rhombohedral CuLi4I5 [R3m, no. 160] by ML-r²SCAN+rVV10 shifted to the HSE06 gap => ideal solar cell efficiency for a 0.5 μm thick absorber with direct absorption only 0.8 %
Li2Tl2Se3S [C2] by ML-r²SCAN+rVV10 shifted to the HSE06 gap => ideal solar cell efficiency for a 0.5 μm thick absorber with direct absorption only 26.3 %
triclinic Si34H30N2MgO12 [P-1, no. 2] by ML-r²SCAN+rVV10 shifted to the HSE06 gap => ideal solar cell efficiency for a 0.5 μm thick absorber with direct absorption only 7.0 %
trigonal Cu10As6O24S [P-3, no. 147] by ML-r²SCAN shifted to the HSE06 gap => ideal solar cell efficiency for a 0.5 μm thick absorber with direct absorption only 2.3 %
trigonal HfTl3F9 [P31m, no. 157] by ML-r²SCAN shifted to the HSE06 gap => ideal solar cell efficiency for a 0.5 μm thick absorber with direct absorption only 0.0 %
orthorhombic TaO2Br5 [Imm2, no. 44] by ML-r²SCAN+rVV10 shifted to the HSE06 gap => ideal solar cell efficiency for a 0.5 μm thick absorber with direct absorption only 3.7 %
rhombohedral CuFrRb4Sb2 [R-3m, no. 166] by ML-r²SCAN+rVV10 shifted to the HSE06 gap => ideal solar cell efficiency for a 0.5 μm thick absorber with direct absorption only 17.9 %
rhombohedral TlMn2UO5 [R-3m, no. 166] by ML-r²SCAN shifted to the HSE06 gap => ideal solar cell efficiency for a 0.5 μm thick absorber with direct absorption only 4.9 %
TlAlS2 [Fd-3m] by ML-r²SCAN shifted to the HSE06 gap + SOC => ideal solar cell efficiency for a 0.5 μm thick absorber with direct absorption only 6.9 %
Be9Ga4Sb3P7 [P-1] by ML-r²SCAN+rVV10 shifted to the HSE06 gap => ideal solar cell efficiency for a 0.5 μm thick absorber with direct absorption only 11.7 %
monoclinic UBa2Cs3Se6 [C2/m, no. 12] by ML-r²SCAN+rVV10 shifted to the HSE06 gap => ideal solar cell efficiency for a 0.5 μm thick absorber with direct absorption only 10.6 %
rhombohedral Rb3AsF6 [R3, no. 146] by ML-r²SCAN shifted to the HSE06 gap => ideal solar cell efficiency for a 0.5 μm thick absorber with direct absorption only 0.0 %
triclinic USc2ZnO6 [P1, no. 1] by ML-r²SCAN+U shifted to the HSE06 gap => ideal solar cell efficiency for a 0.5 μm thick absorber with direct absorption only 4.1 %
FrRbHgF6 [Pmma] by ML-r²SCAN shifted to the HSE06 gap => ideal solar cell efficiency for a 0.5 μm thick absorber with direct absorption only 9.0 %
monoclinic Sc2CeK2Se6 [C2/m, no. 12] by ML-r²SCAN+rVV10 shifted to the HSE06 gap => ideal solar cell efficiency for a 0.5 μm thick absorber with direct absorption only 13.6 %
cubic Pb3Bi4Zn3S12 [I4132, no. 214] by ML-r²SCAN+rVV10 shifted to the HSE06 gap => ideal solar cell efficiency for a 0.5 μm thick absorber with direct absorption only 16.8 %
tetragonal CaCu2SiS4 [I-42m, no. 121] by ML-r²SCAN shifted to the HSE06 gap => ideal solar cell efficiency for a 0.5 μm thick absorber with direct absorption only 2.3 %
tetragonal SnCd2Sr3P4 [P4/m, no. 83] by ML-r²SCAN shifted to the HSE06 gap => ideal solar cell efficiency for a 0.5 μm thick absorber with direct absorption only 19.8 %
V2O(PO4)2 [Pnma] by ML-r²SCAN+U shifted to the HSE06 gap => ideal solar cell efficiency for a 0.5 μm thick absorber with direct absorption only 2.2 %
Bi2TeSe2 [R-3m] by ML-r²SCAN shifted to the HSE06 gap + SOC => ideal solar cell efficiency for a 0.5 μm thick absorber with direct absorption only 19.9 %
rhombohedral BAs5O12 [R-3m, no. 166] by ML-r²SCAN shifted to the HSE06 gap => ideal solar cell efficiency for a 0.5 μm thick absorber with direct absorption only 0.0 %
orthorhombic CaBe2Al2O6 [Fddd, no. 70] by ML-r²SCAN shifted to the HSE06 gap => ideal solar cell efficiency for a 0.5 μm thick absorber with direct absorption only 0.0 %
triclinic C6H20GeMnO16 [P-1, no. 2] by ML-r²SCAN+U+rVV10 shifted to the HSE06 gap => ideal solar cell efficiency for a 0.5 μm thick absorber with direct absorption only 0.0 %
RaCa3Pb12Se18 [C2/m] by ML-r²SCAN+rVV10 shifted to the HSE06 gap => ideal solar cell efficiency for a 0.5 μm thick absorber with direct absorption only 22.0 %
tetragonal Tc2BaF11 [I4/mcm, no. 140] by ML-r²SCAN shifted to the HSE06 gap => ideal solar cell efficiency for a 0.5 μm thick absorber with direct absorption only 5.8 %
tetragonal Zn4Yb8Ra5O21 [I4/m, no. 87] by ML-r²SCAN shifted to the HSE06 gap => ideal solar cell efficiency for a 0.5 μm thick absorber with direct absorption only 0.1 %
cubic Ni4Sb6O19 [I23, no. 197] by ML-r²SCAN shifted to the HSE06 gap => ideal solar cell efficiency for a 0.5 μm thick absorber with direct absorption only 0.7 %
monoclinic SrEuO2Na2I2 [Cm, no. 8] by ML-r²SCAN shifted to the HSE06 gap => ideal solar cell efficiency for a 0.5 μm thick absorber with direct absorption only 14.1 %
orthorhombic Ni2SrSeO6 [Pmm2, no. 25] by ML-r²SCAN+U shifted to the HSE06 gap => ideal solar cell efficiency for a 0.5 μm thick absorber with direct absorption only 0.7 %
tetragonal Na4TeO5 [I4/m, no. 87] by ML-r²SCAN shifted to the HSE06 gap => ideal solar cell efficiency for a 0.5 μm thick absorber with direct absorption only 0.0 %
monoclinic V2Pt2O7 [C2/m, no. 12] by ML-r²SCAN shifted to the HSE06 gap => ideal solar cell efficiency for a 0.5 μm thick absorber with direct absorption only 18.1 %
monoclinic C14H12CoBr4O2 [C2/c, no. 15] by ML-r²SCAN+rVV10 shifted to the HSE06 gap => ideal solar cell efficiency for a 0.5 μm thick absorber with direct absorption only 0.8 %